Y2Ir2ZnAl in Ibam, Ir/Zn site exchange, charge: 0; ML-r2SCAN meta-GGA; formation energy of a close antisite pair: 1.04 eV
AlN in P63/mmc, Al and N on each other's sites, charge: 0; ML-r2SCAN+rVV10; formation energy of a close antisite pair: 14.33 eV
Sc4GaNi4RhO12 in P1, Rh and Ga on each other's sites, charge: 0; ML-r2SCAN meta-GGA; formation energy of a close antisite pair: 0.25 eV
Sr2NF in R-3m, F/N site exchange, charge: 0; ML-r2SCAN meta-GGA; formation energy of a close antisite pair: 1.13 eV
YZn12 in I4/mmm, Y/Zn site exchange, charge: 0; ML-r2SCAN meta-GGA; formation energy of a close antisite pair: 3.05 eV
BaKHf2F11 in I41/a, K and Ba on each other's sites, charge: 0; ML-r2SCAN meta-GGA; formation energy of a close antisite pair: 0.75 eV
Al4Ga2O9 in P2_1/c, Ga/Al site exchange, charge: 0; ML-r2SCAN meta-GGA; formation energy of a close antisite pair: 0.00 eV
(H3O)2PdZr2(SO4)6·2H2O in P1, Pd/Zr site exchange, charge: 0; ML-r2SCAN+rVV10; formation energy of a close antisite pair: 1.83 eV
BaPd2Sn2 in P4/nmm, Pd/Sn site exchange, charge: 0; ML-r2SCAN meta-GGA; formation energy of a close antisite pair: 1.05 eV
VCoAl3 in Cmcm, Co/V site exchange, charge: 0; ML-r2SCAN meta-GGA; formation energy of a close antisite pair: 1.22 eV
C26H27NO4 in P1, C/N site exchange, charge: 0; ML-r2SCAN+rVV10; formation energy of a close antisite pair: 0.58 eV
Na2BO2(OH) in Pnma, Na/H site exchange, charge: 0; ML-r2SCAN meta-GGA; formation energy of a close antisite pair: 1.53 eV
WFe2 Laves phase, Fe/W site exchange, charge: 0; ML-r2SCAN meta-GGA; formation energy of a close antisite pair: 0.68 eV
CaCu2O4 in I4_1/a, Cu/Ca site exchange, charge: 0; ML-r2SCAN meta-GGA; formation energy of a close antisite pair: 4.16 eV
PbIn2S4 in Pnma, Pb/S site exchange, charge: 0; ML-r2SCAN meta-GGA; formation energy of a close antisite pair: 4.35 eV
RaNb2O6 in P2_1/c, Nb/Ra site exchange, charge: 0; ML-r2SCAN meta-GGA; formation energy of a close antisite pair: 5.28 eV
Cr2AlGe in Fm-3m, Al/Ge site exchange, charge: 0; ML-r2SCAN meta-GGA; formation energy of a close antisite pair: 0.08 eV
CrLa4S8 in P6_3/mmc, Cr/La site exchange, charge: 0; ML-r2SCAN meta-GGA; formation energy of a close antisite pair: 2.99 eV
Y4Al3 in P6/mmm, Al/Y site exchange, charge: 0; ML-r2SCAN meta-GGA; formation energy of a close antisite pair: 2.15 eV
TaV3O8 in Cm, Ta/V site exchange, charge: 0; ML-r2SCAN+U; formation energy of a close antisite pair: -0.27 eV
Gd2CuO4 in I4/mmm, Cu/Gd site exchange, charge: 0; ML-r2SCAN meta-GGA; formation energy of a close antisite pair: 2.13 eV
VCrSi14Mo7 in P63/mmc, Mo and Si on each other's sites, charge: 0; ML-r2SCAN meta-GGA; formation energy of a close antisite pair: 3.45 eV
SeTi2 in I4/mcm, Se and Ti on each other's sites, charge: 0; ML-r2SCAN meta-GGA; formation energy of a close antisite pair: 3.98 eV
LaV2ReO10 in I4/m, Re/La site exchange, charge: 0; ML-r2SCAN meta-GGA; formation energy of a close antisite pair: 6.25 eV